Values estimated by a neural network for possibly hypothetical materials (not first-principles results)

Formula, Symmetry, Functional, Resistivity ρ at 300 K [micro-ohm cm]
MnGe, P213, ML-r²SCAN, 73
ZnIrRhNb, F-43m, ML-r²SCAN, 70
Mn3Fe3Co4N10, I4/mmm, ML-r²SCAN, 47
Mn14Ga2Co21Ge3, Cmm2, ML-PBEsol, 42.4